Task: estimate the ML-r²SCAN + spin-orbit coupling result for Ga3AlLa2O6(AsO4)2 (#2).
Answer: conduction-electron spin splitting 0 meV

Q: What does ML-r2SCAN meta-GGA give for Ru6PdSn (#200)?
A: The DOS at the Fermi level (SOC included) is 1.1 per eV per atom.

Task: estimate the ML-r2SCAN meta-GGA result for Sr4Be2GeSi3O14 (#8).
Answer: non-SOC r2SCAN band gap 5.1 eV

Q: What does ML-r²SCAN+rVV10 give for SnF (#62)?
A: The bandwidth of hyperbolic dispersion is 0.72 eV.